Machine-learning estimates, not calculations

hexagonal C(0001) grown on Co2B(101) | estimated r2SCAN+rVV10 | work of separation (WoS) 0.4 J/m²
NiSb(10-10) grown on TiGe2(111) | estimated r2SCAN+rVV10 | work of separation (WoS) 1.6 J/m²
ScAl3(100) grown on YNiSb(100) | estimated r2SCAN+rVV10 (remark: this method failed a lab check: work of separation) | work of separation (WoS) 2.5 J/m²
MnPt(101) grown on PdSb2(100) | estimated r2SCAN+rVV10 | work of separation (WoS) 1.9 J/m²